# Values estimated by a neural network for possibly hypothetical materials (not simulated directly)

| compound | symmetry | system | functional | remark | formation energy with Fermi level in mid gap [eV] |
|---|---|---|---|---|---|
| Ba$_2$PbO$_4$ | P2$_1$/c, No. 14 | missing Pb atom, under the most favorable growth conditions for the defect | ML-r²SCAN with HSE06 band edges | further charges may be stable | 2.60 |